Predictions of a model fitted to DFT for known or invented materials.

Within an ML model of the study of a defect (r2SCAN, against HSE06's band edges), a H$_{i}$ center in orthorhombic Y$_2$TiO$_5$ (space group Pnma) (remark: further charges may be stable) is found to have an energy of formation of the defect with the Fermi energy at the gap centre, in the growth limit that favours it of 0.64 eV.